| Compound | Space group | Method | Largest atomic moment [μB] |
|---|---|---|---|
| Li₂CoZrSe₄ | I-42m | ML-r2SCAN | 2.29 |